Estimates from a network trained on simulations for materials that may not exist:

With ML-r²SCAN+rVV10, we obtain for Pd(001) on NiGe(011) (MnP structure) (remark: this method failed a lab check) a work of separation of 3.4 J/m².

Calculations on a film of Rh (001) on HfN (001) with ML-r²SCAN+rVV10 (remark: this method failed a lab check) yield a work of separation of 4.5 J/m².

With ML-r²SCAN+rVV10, we obtain for a film of Pt (001) on B-terminated VB2 (0001) (remark: this method failed a lab check) a work of separation of 4.4 J/m².

Calculations on Au(111) on Sc-ended ScB2(0001) (aluminium diboride structure) with ML-r²SCAN+rVV10 (remark: this method failed a lab check) yield a work of separation of 3.9 J/m².

Calculations on In(101) on Sb2O3(100) (valentinite structure) with ML-r²SCAN+rVV10 (remark: this method failed a lab check) yield a work of separation of 0.2 J/m².

Calculations on a film of Tl (0001) on KCl (001) with ML-r²SCAN+rVV10 (remark: this method failed a lab check) yield a work of separation of 0.2 J/m².

Calculations on Mg(0001) on SrO(110) (rock salt structure) with ML-r²SCAN+rVV10 (remark: this method failed a lab check) yield a work of separation of 1.2 J/m².

With ML-r²SCAN+rVV10, we obtain for Ga(010) on SrF2(111) (fluorite structure) (remark: this method failed a lab check) a work of separation of 0.3 J/m².